| crystal | theory | unrelaxed work of separation W_sep [J/m²] |
|---|---|---|
| monolayer SnO on Al(110) | ML-r2SCAN+rVV10 | 0.63 |
| monolayer PdSe2 on Ag(111) | ML-r2SCAN+rVV10 | 0.99 |
| single-layer SnS/Pd(100) | ML-r2SCAN+rVV10 | 2.48 |
| single-layer ZrNCl/Ru(10-11) | ML-r2SCAN+rVV10 | 0.52 |
| single-layer α-In2Se3 (octahedral In down)/WSi2(110) | ML-r2SCAN+rVV10 | 1.44 |
| single-layer ZrS3/Cu(111) | ML-r2SCAN+rVV10 | 1.50 |
| single-layer Bi2Se3/Ag(111) | ML-r2SCAN+rVV10 | 0.78 |
| single-layer phosphorene/VSe2 | ML-r2SCAN+rVV10 | 0.32 |
| single-layer PtTe2/ZrN(100) | ML-r2SCAN+rVV10 | 1.38 |
| single-layer Sb2Te3/Td-WTe2 | ML-r2SCAN+rVV10 | 0.26 |
| single-layer phosphorene/In(001) | ML-r2SCAN+rVV10 | 0.47 |
| monolayer ZrNCl on AuIn2(111) | ML-r2SCAN+rVV10 | 0.29 |